# Properties predicted by machine learning for known or invented materials (not calculations)

| Formula | Theory | Remark | Formation energy [eV/atom] |
|---|---|---|---|
| Si–Ta–La–O glass (24.3 at.% Si, 4.7 at.% Ta, 4.3 at.% La and 66.7 at.% O) | ML-r2SCAN meta-GGA | a learned potential made the glass | -3.02 |
| Si–Y–Mg–O–N glass (25.5 at.% Si, 7.7 at.% Y, 7.3 at.% Mg, 38.7 at.% O and 20.8 at.% N) | ML-r2SCAN meta-GGA | a learned potential made the glass | -2.39 |
| amorphous As15Ge85 | ML-r²SCAN+D3 | a learned potential made the glass | -0.10 |
| Si–Sr–O–N glass (27.2 at.% Si, 11.1 at.% Sr, 54.3 at.% O and 7.4 at.% N) | ML-r2SCAN meta-GGA | a learned potential made the glass | -2.79 |
| Al–Si–Sc–Mg–O–N glass (13.2 at.% Al, 11.4 at.% Si, 10.5 at.% Sc, 8.8 at.% Mg, 34.2 at.% O and 21.9 at.% N) | ML-r2SCAN meta-GGA | a learned potential made the glass | -2.39 |
| Al–Ta–Si–O glass (28 at.% Al, 6.6 at.% Ta, 2.2 at.% Si and 63.1 at.% O) | ML-r2SCAN meta-GGA | a learned potential made the glass | -3.08 |
| Si–Ta–Mg–O glass (20.4 at.% Si, 10 at.% Ta, 1.9 at.% Mg and 67.7 at.% O) | ML-r2SCAN meta-GGA | a learned potential made the glass | -2.92 |
| SbSe glass (atomic ratio Sb:Se = 18:82) | ML-r²SCAN+D3 | a learned potential made the glass | 0.00 |
| amorphous Si24As16Se60 | ML-r²SCAN+D3 | a learned potential made the glass | -0.28 |
| amorphous Al36As35Ta26Y3 oxide | ML-r2SCAN meta-GGA | a learned potential made the glass | -2.69 |
| Si–Al–Ta–Y–O glass (11.9 at.% Si, 11.2 at.% Al, 9.2 at.% Ta, 1.7 at.% Y and 66 at.% O) | ML-r2SCAN meta-GGA | a learned potential made the glass | -3.02 |
| Al–Mg–Ta–O glass (17.6 at.% Al, 14.8 at.% Mg, 7.6 at.% Ta and 60.1 at.% O) | ML-r2SCAN meta-GGA | a learned potential made the glass | -3.01 |
| Al–Si–Ta–Y–O–N glass (18.7 at.% Al, 12.2 at.% Si, 4.9 at.% Ta, 2.3 at.% Y, 49.6 at.% O and 12.4 at.% N) | ML-r2SCAN meta-GGA | a learned potential made the glass | -2.64 |
| Si–La–Ta–Ti–O glass (11.9 at.% Si, 10.9 at.% La, 6.8 at.% Ta, 4.4 at.% Ti and 66 at.% O) | ML-r2SCAN meta-GGA | a learned potential made the glass | -3.23 |
| amorphous Si39Ti31V23Al7 oxide | ML-r2SCAN meta-GGA | a learned potential made the glass | -2.82 |
| amorphous Si74Al13Y13 oxynitride with 16% N | ML-r2SCAN meta-GGA | a learned potential made the glass | -2.70 |